amorphous SiO₂/HfO₂ with a dipole layer of Ga oxide; ML-DFT (r2SCAN) (remark: a learned potential made the glass; this method failed a lab check; the HfO2 is largely crystalline); V_t shift 0.134 V
amorphous SiO2/HfO2 with an oxide layer of 75% Th and 25% Te; ML-DFT (r2SCAN) (remark: a learned potential made the glass; this method failed a lab check; the HfO2 is largely crystalline); V_t shift -0.497 V
amorphous SiO2/HfO2 with an oxide layer of 50% Li and 50% Zr; ML-DFT (r2SCAN) (remark: a learned potential made the glass; this method failed a lab check; the HfO2 is largely crystalline); V_t shift -0.561 V
amorphous SiO2/HfO2 with an oxide layer of 75% Lu and 25% B; ML-DFT (r2SCAN) (remark: a learned potential made the glass; this method failed a lab check; the HfO2 is largely crystalline); V_t shift -0.204 V